# A fitted model's guesses for materials that may not exist

Ge7H6ClNO4S [P-1]
functional: ML-r2SCAN+rVV10 shifted to the HSE06 gap
energy at which direct absorption first reaches 10 per micrometre: 3.79 eV

KGdMo2O8 [Pbcn]
functional: ML-r2SCAN shifted to the HSE06 gap
energy at which direct absorption first reaches 10 per micrometre: 5.51 eV